Estimated by a model fitted to DFT

Q: What does ML-HSE06 give for the first-neighbour pair formed by one Sn atom in place of a host Hf atom and the O_Hf substitutional defect in monoclinic HfO2?
A: The binding energy (positive if they attract) (O_Hf(-4) + Sn_Hf(-2) → O_Hf–Sn_Hf(-6)) is -0.34 eV.